Machine-learning estimates, not calculations

NiSb(10-11) [P6_3/mmc] on PrOBr(001) [P4/nmm] | ML-estimated r²SCAN+rVV10 (remark: this method failed a lab check: work of separation) | separation work: 0.49 J/m^2
CdS(110) [F-43m] on PbCl2(100) [Pnma] | ML-estimated r²SCAN+rVV10 | separation work: 0.41 J/m^2
Pmn21 Cu2MgSiSe4(110) on Cmcm InPO4(010) | ML-estimated r²SCAN+rVV10 | separation work: 0.61 J/m^2
La2O3(0001) [P-3m1] on YF3(101) [Pnma] | ML-estimated r²SCAN+rVV10 | separation work: 1.22 J/m^2